Approximate values: calculated results with some random noise added.

Note on gallium incorporated on the aluminum sublattice next to magnesium incorporated on the aluminum sublattice in aluminum nitride: lowest energy found relative to the nearest pair (charge -1, 4.37 Å apart) with approximate r2SCAN meta-GGA is about 0.1 eV.
Density functional theory with approximate HSE06 hybrid DFT puts the segregation energy (from the interior of Si) for substitutional Al on the Si site at the GaP/Si(001) interface (impurity sheet density 1.69×10¹⁴ cm⁻²) at about -1.1 eV.
For monolayer GaGeTe stacked on monolayer BiI₃ (remark: this method failed a lab check: barrier for holes), the hole barrier from the lower sheet into the upper at the approximate r2SCAN+rVV10 with HSE06 band edges level of theory is -1.1 eV.
Based on approximate HSE06 + SOC, the segregation energy from the bulk for substitutional B on Si site 4 (3 Ti and 3 Si neighbors) in layer 2 of the a-Ti₀.₅₀Si₀.₅₀/Si interface (sample 14) is estimated at -0.71 eV.
At the approximate HSE06 hybrid DFT level, the transition level above valence band (-1/-2) for silicon incorporated on the hafnium sublattice next to tungsten incorporated on the hafnium sublattice in monoclinic hafnium oxide is about 4.91 eV.
Our approximate r2SCAN meta-GGA estimate of the lowest energy found relative to the nearest pair (charge +2, 2.89 Å apart) for C on B's site next to O on N's site in h-BN (P63/mmc) is -1.42 eV.
Checked the approximate r2SCAN (Ansatz, on a learned potential's structure, grain ang: 15, mesh ang: 32, relaxed ang: 10) segregation energy per defect for the Si-doped Ir Σ5(310) GB (interstitial site 1) and got about -1.28 eV.
This section concerns magnesium incorporated on the boron sublattice next to a nitrogen vacancy in h-boron nitride (P6₃/mmc, No. 194), whose binding energy (positive if they attract) (Mg_B(-1) + v_N(0) → Mg_B–v_N(-1)) in approximate HSE06 hybrid DFT is 3.82 eV.
Approximate dielectric-dependent hybrid + SOC puts the electron barrier from the first layer into the second for the BaZr₀.₇₅Sn₀.₂₅O₃/YLuO₃ heterojunction grown on BaZr₀.₇₅Sn₀.₂₅O₃(001) (remark: this method failed a lab check: barrier for electrons) at about 1.3 eV.
Property: shift of the electron barrier; system: a-Ti₀.₅₀(Si,Ge)0.50/Si₀.₅Ge₀.₅ interface model 22 with As_Ge in plane 4 (site 3, first shell of 2 Ge and 2 Si); approximate HSE06 + SOC value: about -0.52 eV.
